Machine-learning estimates, not calculations

ML-estimated r2SCAN+rVV10 run on SrNbO3(010) (Pnma)/IrGe(001) (Pnma) interface finished: ideal work of separation (W_sep) = 1.86 J m-2
ML-estimated r2SCAN+rVV10 run on GaAs(110) (F-43m)/AlGaAs2(100) (P-4m2) [zincblende (110)] interface finished: ideal work of separation (W_sep) = 1.87 J m-2
ML-estimated r2SCAN+rVV10 run on MnAs(10-10) (P6_3/mmc)/LiBr(100) (Fm-3m) interface (remark: this method failed a lab check: work of separation) finished: ideal work of separation (W_sep) = 0.37 J m-2
ML-estimated r2SCAN+rVV10 run on P-62m Pd2Si(0001) on Fm-3m HfO2(111) (remark: this method failed a lab check: work of separation) finished: ideal work of separation (W_sep) = 1.11 J m-2
ML-estimated r2SCAN+rVV10 run on Fm-3m Pb(110) on P-4m2 AlInP2(112) [zincblende (110)] (remark: this method failed a lab check: work of separation) finished: ideal work of separation (W_sep) = 0.76 J m-2
ML-estimated r2SCAN+rVV10 run on Pm-3m ThRh3(110) on R-3c AlF3(10-14) (remark: this method failed a lab check: work of separation) finished: ideal work of separation (W_sep) = 1.16 J m-2
ML-estimated r2SCAN+rVV10 run on TiAl3(112) (I4/mmm)/Cu(111) (Fm-3m) interface finished: ideal work of separation (W_sep) = 3.19 J m-2
ML-estimated r2SCAN+rVV10 run on LaPb3(100) (Pm-3m)/LaCuO3(01-12) (R-3c) interface finished: ideal work of separation (W_sep) = 4.36 J m-2
ML-estimated r2SCAN+rVV10 run on MgS(100) (Fm-3m)/ZnGeO3(0001) (R-3) interface finished: ideal work of separation (W_sep) = 0.61 J m-2
ML-estimated r2SCAN+rVV10 run on P6/mmm YCo5(10-10) on Pnma SnSe(100) (remark: this method failed a lab check: work of separation) finished: ideal work of separation (W_sep) = 2.05 J m-2
ML-estimated r2SCAN+rVV10 run on Pna21 ZnCl2(100) on Fm-3m Rb2PbCl6(111) finished: ideal work of separation (W_sep) = 0.44 J m-2
ML-estimated r2SCAN+rVV10 run on Im-3m Cs(110) on Pnnm Pd2B(010) finished: ideal work of separation (W_sep) = 1.21 J m-2